Surrogate-model predictions

surrogate r²SCAN+rVV10 predicts that a VIr3(100)/FePt(100) junction has an ideal work of separation of 5.6 J/m2.

surrogate r²SCAN+rVV10 predicts that a Ti3SiC2(0001)/RuTe2(111) junction (remark: this method failed a lab check: work of separation) has an ideal work of separation of 3.38 J/m2.

surrogate r²SCAN+rVV10 gives a LaSn3(110)/SiO2(100) (P41212) junction (remark: this method failed a lab check: work of separation) an ideal work of separation of 2.54 J/m2.

surrogate r²SCAN+rVV10 predicts that a Ta5N6(10-10)/GeAsSe(001) junction (remark: this method failed a lab check: work of separation) has an ideal work of separation of 1.63 J/m2.

surrogate r²SCAN+rVV10 gives Ta(110) on top of YF3(010) (remark: this method failed a lab check: a work of adhesion's change between two substrates) an ideal work of separation of 0.74 J/m2.

surrogate r²SCAN+rVV10 predicts that a V(100)/LaRu2(100) junction has an ideal work of separation of 4.61 J/m2.

surrogate r²SCAN+rVV10 predicts that an IrO2(110)/NbRuSb(100) junction (remark: this method failed a lab check: work of separation) has an ideal work of separation of 3 J/m2.

surrogate r²SCAN+rVV10 gives a CoGe2(201)/Nb2GaC(0001) junction an ideal work of separation of 4.5 J/m2.

surrogate r²SCAN+rVV10 gives a LaMg2(100)/RuAl(100) junction an ideal work of separation of 3.86 J/m2.

surrogate r²SCAN+rVV10 gives Be(0001) on top of C54-type TiSi2(111) (remark: this method has passed no lab check, and failed one on pairs that react) an ideal work of separation of 1.94 J/m2.

surrogate r²SCAN+rVV10 gives I4/mcm Pt3Ge(211) on P63/mmc Tm(10-10) an ideal work of separation of 4.64 J/m2.

surrogate r²SCAN+rVV10 predicts that a ZrH2(112)/t-ZrO2(001) junction (remark: this method failed a lab check: work of separation) has an ideal work of separation of 1.6 J/m2.

surrogate r²SCAN+rVV10 gives a LaH2(111)/TiSe(10-10) junction an ideal work of separation of 1.21 J/m2.

surrogate r²SCAN+rVV10 predicts that a Ti2O(10-10)/FeNi(001) junction has an ideal work of separation of 5.08 J/m2.

surrogate r²SCAN+rVV10 gives Im-3m Nb(100) on Fm-3m PtSn2(111) an ideal work of separation of 2.49 J/m2.

surrogate r²SCAN+rVV10 predicts that a TbZn(110)/body-centered cubic W(111) junction has an ideal work of separation of 3.67 J/m2.

surrogate r²SCAN+rVV10 gives a TiW(100) [bcc (100)]/RbNdSe2(0001) junction (remark: this method failed a lab check: work of separation) an ideal work of separation of 0.36 J/m2.

surrogate r²SCAN+rVV10 gives a TiRu(110)/AuBr(001) junction (remark: this method failed a lab check: work of separation) an ideal work of separation of 1.68 J/m2.

surrogate r²SCAN+rVV10 predicts that a PdTe2(0001)/GaAs(111)B junction (remark: this method failed a lab check: work of separation) has an ideal work of separation of 0.71 J/m2.

surrogate r²SCAN+rVV10 gives a HfSi2(021)/Cu3NbSe4(110) junction (remark: this method failed a lab check: work of separation) an ideal work of separation of 1.11 J/m2.

surrogate r²SCAN+rVV10 gives a PrMg(100)/Zn2SnO4(001) [spinel (100)] junction (remark: this method failed a lab check: work of separation) an ideal work of separation of 2.98 J/m2.

surrogate r²SCAN+rVV10 gives a GaAs(110)/KMgF3(110) junction an ideal work of separation of 0.77 J/m2.

surrogate r²SCAN+rVV10 predicts that a Ba3P2O8(0001)/AgCoO2(0001) junction has an ideal work of separation of 1.1 J/m2.

surrogate r²SCAN+rVV10 gives R-3m MgAl2Se4(0001) on Pnma SrIn2O4(100) an ideal work of separation of 0.29 J/m2.

surrogate r²SCAN+rVV10 predicts that a Nb4AlC3(0001)/ZnSiO3(100) junction (remark: this method failed a lab check: work of separation) has an ideal work of separation of 2.42 J/m2.

surrogate r²SCAN+rVV10 gives a ThSe(100)/TiGe2(010) junction an ideal work of separation of 1.51 J/m2.

surrogate r²SCAN+rVV10 predicts that R-3m HgIn(10-14) on Fm-3m TiN(100) has an ideal work of separation of 1 J/m2.

surrogate r²SCAN+rVV10 gives Pd(111) on top of Ti-terminated Ti5Si3(10−11) (remark: this method has passed no lab check, and failed one on pairs that react) an ideal work of separation of 4.63 J/m2.

surrogate r²SCAN+rVV10 gives a PdCu3(111)/AlSb(100) junction (remark: this method failed a lab check: work of separation) an ideal work of separation of 1.96 J/m2.

surrogate r²SCAN+rVV10 predicts that P-3m1 PtSe2(0001) on P6/mmm BaAg5(0001) has an ideal work of separation of 1.03 J/m2.

surrogate r²SCAN+rVV10 predicts that a B13C2(0001)/RbTmO2(0001) junction (remark: this method failed a lab check: work of separation) has an ideal work of separation of 0.56 J/m2.

surrogate r²SCAN+rVV10 predicts that an Y5Ge3(10-10)/SrHBr(001) junction (remark: this method failed a lab check: work of separation) has an ideal work of separation of 0.47 J/m2.